Surrogate-model predictions for materials that may not exist.

Compound & Functional & Remark & Tensile modulus [GPa] \\
\hline
Ge–Sb–Te–S glass (40 at.% Ge, 7 at.% Sb, 38 at.% Te and 15 at.% S) & ML-r2SCAN+rVV10 & a learned potential made the glass & 27.5 \\
amorphous Zn40Nb32Co28 oxide & ML-r2SCAN+rVV10 & a learned potential made the glass & 85 \\
Co–B–P glass (33 at.% Co, 25 at.% B and 42 at.% P) & ML-r2SCAN meta-GGA & a learned potential made the glass; the modulus is about 15% above a fully relaxed glass's & 143 \\
TaNbScO$_{x}$ glass (Ta:Nb:Sc = 68:25:7) & ML-r2SCAN+rVV10 & a learned potential made the glass & 85 \\
Ge–Sb–Te–S glass (21 at.% Ge, 4 at.% Sb, 18 at.% Te and 57 at.% S) & ML-r2SCAN+rVV10 & a learned potential made the glass & 15.5 \\
W–Se glass (45 at.% W and 55 at.% Se) & ML-r2SCAN+rVV10 & a learned potential made the glass & 60 \\
Sb–Te–S glass (23 at.% Sb, 52 at.% Te and 25 at.% S) & ML-r2SCAN+rVV10 & a learned potential made the glass & 20.2 \\
amorphous C45Fe36Si19 oxynitride with 50% N & ML-r2SCAN+rVV10 & a learned potential made the glass & 97 \\